CsCr6AsSe4S7 (P21) by ML-hybrid DFT (HSE06) → estimated VBM–CBM gap 1.20 eV
hexagonal MoN (11-20)/tetragonal Ga2Te5 (101) by ML-r²SCAN+rVV10 (remark: this method failed a lab check) → ideal work of separation (W_sep) 1.81 J m⁻²